At the ML model of a learned potential level, amorphous Ge50Y39Mg11 oxide shows a ρ of 4.33 g/cm³. At the ML-HSE06 hybrid DFT level, an O dopant on a P site in monoclinic Ag$_{2}$P$_{3}$ (space group C2/m) (remark: further charges may be stable) shows a (−/0) defect level above the top of the valence band of 0.76 eV. According to ML-r2SCAN meta-GGA, orthorhombic Fe$_{4}$Zn$_{7}$As$_{6}$ (space group C222) has a shear modulus μ of 38.4 GPa. At the ML-r2SCAN meta-GGA level, monoclinic In$_{2}$Te$_{2}$S$_{2}$O$_{11}$ (space group P2$_{1}$) shows a r2SCAN-calculated ε$_{inf}$ of 3.44. At the ML-r²SCAN+rVV10 level, tetragonal O$_{28}$H$_{16}$N$_{10}$NiS$_{4}$ (space group I-4) shows a conduction-band effective mass of 25.2 m_0. According to ML-HSE06 hybrid DFT, monoclinic CsRbCoTe$_{2}$S$_{4}$ (space group Cm) has an estimated band gap E$_{g}$ of 1.84 eV. At the ML-r2SCAN meta-GGA level, the (110) surface of tetragonal Pt$_{2}$NbGa (space group I4/mmm) shows a work function of 4.58 eV. According to ML-r2SCAN meta-GGA, a crystalline V$_{3}$MoN$_{4}$ electrode on a-HfO$_{2}$, with 4.5 O/nm² at the interface (remark: a learned potential made the glass) has a work of separation with slabs frozen at the interface geometry of 3.58 J m-2.